Approximate values from a learned model for real and hypothetical materials (not first-principles results):

platinum (001) deposited on B-terminated scandium diboride (11−21) (aluminium diboride structure) by ML-r2SCAN+rVV10 (remark: this method failed a lab check) => separation work 4.94 J/m²